According to ML-r2SCAN+rVV10 with HSE06 band edges, tetragonal tin monoxide (001) on top of cubic lithium orthoniobate (100) has a valence-band edge of SnO above that of Li3NbO4 of 2.97 eV.
According to ML-r2SCAN+rVV10 with HSE06 band edges, rhombohedral KTbS2(10-14) on top of tetragonal bismuth oxyfluoride (001) (remark: 4f levels left out) has a valence-band edge of KTbS2 above that of BiOF of 2.35 eV.
At the ML-r2SCAN+rVV10 with HSE06 band edges level, P42/mnm MnF2(100) on R-3m Sb2Te3(0001) shows a valence-band edge of MnF2 above that of Sb2Te3 of -2.41 eV.
According to ML-r2SCAN+rVV10 with HSE06 band edges, tetragonal calcium hydride bromide (001) on top of cubic copper niobium selenide (100) has a valence-band edge of CaHBr above that of Cu3NbSe4 of -2.16 eV.